amorphous yttrium-arsenic-tellurium (21 at.% Y, 31 at.% As and 48 at.% Te) was studied in ML-r²SCAN+rVV10 (remark: a learned potential made the glass), where its mass per unit volume equals 5.30 g/cm³.

amorphous Si68La28Ti4 oxynitride with 40% N was studied in ML-DFT (r2SCAN) (remark: a learned potential made the glass), where its formation energy equals -2.38 eV/atom.